Machine-learning estimates, not calculations

ML-estimated r²SCAN+rVV10 predicts that F-43m DyNiSb(100) on I-42m Cu2CdGeTe4(001) has a W$_{sep}$ of 1.79 J/m2.
ML-estimated r²SCAN+rVV10 predicts that orthorhombic Zr$_{3}$AlN(001) with a monoclinic hafnium tritelluride (001) overlayer has a W$_{sep}$ of 1.99 J/m2.
ML-estimated r²SCAN+rVV10 predicts that Fm-3m Pt(110) on P4/nmm Bi2OS2(001) (remark: this method failed a lab check: work of separation) has a W$_{sep}$ of 1.88 J/m2.
ML-estimated r²SCAN+rVV10 predicts that orthorhombic rubidium trisulfide (110) with a hexagonal zinc sulfide (10$\bar{1}$0) [4H polytype] overlayer has a W$_{sep}$ of 0.4 J/m2.
ML-estimated r²SCAN+rVV10 gives P6/mmm CoSn(0001) on Fm-3m Pb(111) a W$_{sep}$ of 2.05 J/m2.
ML-estimated r²SCAN+rVV10 predicts that P-AuBr(001) with an orthorhombic V$_{2}$B$_{3}$(111) overlayer (remark: this method failed a lab check: work of separation) has a W$_{sep}$ of 0.64 J/m2.
ML-estimated r²SCAN+rVV10 predicts that Pm-3m SmRh(110) on Im-3m Fe(110) has a W$_{sep}$ of 3.37 J/m2.
ML-estimated r²SCAN+rVV10 predicts that orthorhombic disilicon dinitride oxide (110) with a CsCl-type thorium monotelluride (110) overlayer (remark: this method failed a lab check: work of separation) has a W$_{sep}$ of 2.12 J/m2.
ML-estimated r²SCAN+rVV10 gives Heusler Co$_{2}$MnSn(100) with an orthorhombic platinum monogermanide (001) overlayer a W$_{sep}$ of 3.3 J/m2.
ML-estimated r²SCAN+rVV10 predicts that tetragonal pentamolybdenum trisilicide (110) with a L12 CuAu$_{3}$(110) overlayer has a W$_{sep}$ of 3.22 J/m2.
ML-estimated r²SCAN+rVV10 predicts that W(110) on Si2N2O(110) (sinoite structure) (remark: this method failed its lab check) has a W$_{sep}$ of 2.43 J/m2.
ML-estimated r²SCAN+rVV10 gives orthorhombic SrNbO$_{3}$(010) with a hexagonal tungsten carbide (10$\bar{1}$0) overlayer a W$_{sep}$ of 3.43 J/m2.